Estimates, from a fitted model

Columns: ML-estimated energy gap [electron-volts]; ML-estimated melting temperature T_m [K]; ML-estimated room-temperature thermal conductivity [W/m·K]
MgNi2O2S2Sr2 1.04 1600 4.3
Cs5P5S12 3.11 730 0.9
SrBaSiS4 4.08 1600 1.0
RuSe1.9012S0.0588 0.90 1700 9
CdCs2SnTe4 1.38 990 0.48
CaZnSF 3.19 1400 2.5
Cl3Mg4P2 2.79 1200 2.6
P-31m O6PdV2 1.01 1200 6.6
SrMnP2O7 5.57 1400 1.9
CuC0.98B0.02SN 3.83 770 2.6
Ba1.84Sr0.16I2O 4.25 1200 0.9
BaNiSe2 0.49 1400 1.2
I4_1/a Ca0.35Cu0.65WO4 2.45 1500 2.5
Sr1.92Ca0.08NiWO6 3.17 2200 2.9
diphosphorus trisulfide 3.11 580 2.9
Fe2S9Sr3W 0.75 1400 1.2